Approximate values from a learned model (not simulated directly).

Y2SiO5(11-1)/GaSe(0001) [P6_3/mmc] by ML-r2SCAN+rVV10 with HSE06 band edges → valence-band offset (Y2SiO5 minus GaSe) -1.56 eV
KCuO2(010)/MoSe2(0001), coincidence cell 2 by ML-r2SCAN+rVV10 with HSE06 band edges → valence-band offset (KCuO2 minus MoSe2) -0.07 eV
Ag2BaS2(0001)/Bi2Se3(0001) by ML-r2SCAN+rVV10 with HSE06 band edges → valence-band offset (Ag2BaS2 minus Bi2Se3) 0.50 eV
P63/mmc MoS2(0001) on Cmc21 Si2N2O(100), fit 2 by ML-r2SCAN+rVV10 with HSE06 band edges → valence-band offset (MoS2 minus Si2N2O) 4.14 eV